Output of a DFT surrogate for materials that may not exist.

With ML-r2SCAN+rVV10, we obtain for Cs2Na2Zn2Te3S [I-4m2] a hole density of states mass of 1.98 m_e.
Calculations on HfP₄O₁₂ [P1̄] with ML-r2SCAN+U yield a hole density of states mass of 11.4 m_e.
With ML-r2SCAN+rVV10, we obtain for C8H18AsCl2NAg2 [P-1] a hole density of states mass of 7.0 m_e.
Calculations on Ga₁₆H₁₁N₅S₂ [P1̄] with ML-r2SCAN+rVV10 yield a hole density of states mass of 2.92 m_e.